Estimates for ideal, clean interfaces

Crystal & Method & Remark & Interface separation energy [J/m^2] \\
\hline
orthorhombic CaBr₂(010) on a cubic Na₃OCl(100) substrate & ML-estimated r2SCAN+rVV10 & - & 1 \\
cubic Ag(110) on an orthorhombic CsPbBr₃(010) substrate & ML-estimated r2SCAN+rVV10 & this method failed a lab check: work of separation & 0.7 \\
cubic Rb₂Se(110) on an orthorhombic Sr₂Nb₂O₇(010) substrate & ML-estimated r2SCAN+rVV10 & - & 0.7 \\
P63/mmc Ti(10-10) on Pm-3m HoRh(100) & ML-estimated r2SCAN+rVV10 & - & 4.7 \\
Cmcm NbB(010) on Pmmn Ag3Sn(001) & ML-estimated r2SCAN+rVV10 & - & 3.2 \\
tetragonal BaMoO₄(001) on a tetragonal Ba₂OTe(001) substrate & ML-estimated r2SCAN+rVV10 & - & 0.4 \\
hexagonal HfB₂(0001) on a rhombohedral NaRhO₂(0001) substrate & ML-estimated r2SCAN+rVV10 & this method failed a lab check: work of separation & 1.3 \\
orthorhombic CaTi₂O₄(001) on a hexagonal Co(10-11) substrate & ML-estimated r2SCAN+rVV10 & - & 2.5 \\